A fitted model's guesses:

Hf2VCu8 (C2/m, no. 12)
functional: ML-DFT (r2SCAN)
formation energy: -0.07 eV/atom

NbVSi4 (P2, no. 3)
functional: ML-DFT (r2SCAN)
formation energy: -0.46 eV/atom

Y6Hg2ON (C2, no. 5)
functional: ML-DFT (r2SCAN)
formation energy: -1.31 eV/atom

Hf4CoN3 (P-1)
functional: ML-r2SCAN+rVV10
formation energy: -1.53 eV/atom

ZrBMo2Pt2 (Imma, no. 74)
functional: ML-DFT (r2SCAN)
formation energy: -0.57 eV/atom

Li8Mg3Zn3S10 (Pmm2, no. 25)
functional: ML-DFT (r2SCAN)
formation energy: -1.41 eV/atom

TiGaIrPt3 (I4, no. 79)
functional: ML-r2SCAN+rVV10
formation energy: -0.74 eV/atom

C7H5AgN4 (P21/c)
functional: ML-r2SCAN+rVV10
formation energy: 0.13 eV/atom

Sr2Pd2In (Fdd2, no. 43)
functional: ML-DFT (r2SCAN)
formation energy: -0.69 eV/atom

Co2NiSi (Fm-3m, no. 225)
functional: ML-DFT (r2SCAN)
formation energy: -0.25 eV/atom

Er(OH)S (Pnnm, no. 58)
functional: ML-r2SCAN+rVV10
formation energy: -2.34 eV/atom

CoAlCrBSe6 (P-31m, no. 162)
functional: ML-r2SCAN+rVV10
formation energy: -0.51 eV/atom